| Compound | Space group | Method | Result |
|---|---|---|---|
| SrPd6Ge4 | P-6m2 | ML-r2SCAN | energy of the lowest-lying plasmon 15.1 eV |
| LaBeP5 | P4mm | ML-r²SCAN+rVV10 | total DOS at the Fermi energy 0.088 per eV per atom |
| Gd1 O6 Ra1 Sr1 Ta1 | #14 | ML-r2SCAN | estimated change in the smallest direct energy gap per unit volumetric strain -1.85 eV |
| La5ZrTe7S3 | Cm | ML-r²SCAN+rVV10 | ε_2 at 0.5 eV excluding the intraband (Drude) term 1.84 |